Estimates, from a fitted model

It is well established that the ML-estimated band gap of K3Y0.97Ce0.03P2O8 is 7.15 electron volts.
It is well established that the ML-estimated band gap of scandium bromide (ScBr3) is 3.50 electron volts.